Estimates for ideal, clean interfaces

I4/mmm Dy2O2Te(101) on P-3m1 ZrSe2(0001)
functional: ML-predicted r²SCAN+rVV10
work of separation: 0.54 J m⁻²

P21/m HfTe3(001) on Pnma SrHfO3(001)
functional: ML-predicted r²SCAN+rVV10
remark: this method failed a lab check: work of separation
work of separation: 0.44 J m⁻²